Surrogate-model predictions

ML-estimated HSE run on rutile GeO2, sulfur substituting for oxygen next to niobium substituting for germanium (remark: shallow levels aren't counted) finished: trap level Et − Ev (3+/1+) = 0.62 eV
ML-HSE run on ordered Hf0.5Zr0.5O2 (space group Pc), hydrogen interstitial defect next to sulfur substituting for oxygen, ordered alloy finished: binding energy of the complex ((S_O-H_i)••••••• from S_O•••••• + H_i•, positive if bound) = -0.49 eV